Surrogate-model predictions

Formula & Space group & Case & Theory & E$_b$ (isolated defects minus complex) for Fermi energy at the conduction band edge [eV] \\
\hline
o-HfO$_2$ & Pca2$_1$ & calcium replacing hafnium complexed with a hydrogen interstitial & ML-estimated HSE06 & 0.15 \\